Estimated by a model fitted to DFT

zinc-blende GaAs (F-43m), Li at a site normally held by Ga and O occupying one As site side by side by estimated HSE06 → binding energy of the complex formed via Li_Ga(-1) + O_As(+1) → Li_Ga–O_As(0) 1.51 eV
BN (F-43m), Y at a site normally held by B directly beside the Si_B substitutional defect by surrogate HSE06 → neutral complex dissociation energy 0.43 eV
2H-MoS2 (P63/mmc), nearest-neighbor pair of zirconium at a molybdenum site and lutetium substituting for molybdenum by ML-estimated HSE06 → binding energy (Fermi level at the conduction band's bottom) -0.89 eV
3C-SiC, N_Si-Sb_C pair by ML-estimated HSE06 → charge-conserving binding energy for N_Si(+1) + Sb_C(+1) → N_Si–Sb_C(+2) 0.67 eV
InGaZnO4 (P2/m), complex of substitutional As on the Zn sublattice and substitutional Lu on the Zn sublattice, an ordered alloy by estimated HSE06 → complex binding energy for total charge +3 -0.51 eV
c-Si, Cu occupying one Si site in the first coordination shell of N substituting for Si by ML-predicted HSE06 → binding energy (positive if they attract) (Cu_Si(-1) + N_Si(0) → Cu_Si–N_Si(-1)) 1.78 eV
α-quartz SiO2, Re_Si-Na_i complex by estimated HSE06 → binding energy (positive if they attract) (Fermi level at mid-gap) -0.08 eV
alpha-Al2O3, complex of a nickel atom at an interstitial site and an extra, interstitial oxygen atom by ML-predicted HSE06 → binding energy (attraction positive) for Ni_i(+2) + O_i(0) → Ni_i–O_i(+2) 0.53 eV
2H-AlN, Nb on Al's site next to Ta on Al's site by ML-predicted HSE06 → complex binding energy, Nb_Al(0) + Ta_Al(+1) → Nb_Al–Ta_Al(+1) 0.98 eV
HfO2 (Pca21), nearest-neighbour configuration of the Cu interstitial and the Sn_Hf substitutional defect by ML-predicted HSE06 → binding energy (attraction positive) for Sn_Hf(-2) + Cu_i(-1) → Sn_Hf–Cu_i(-3) 0.48 eV
wurtzite ZnO, one Hf atom in place of a host Zn atom as a nearest neighbour of the N_i defect by estimated HSE06 → pair binding energy for a Fermi level at the valence band's top -1.12 eV
zinc-blende InP, Ta on In's site next to a vacancy of In by ML-estimated HSE06 → binding energy (positive if they attract) (Ta_In(+2) + v_In(-2) → Ta_In–v_In(0)) 1.44 eV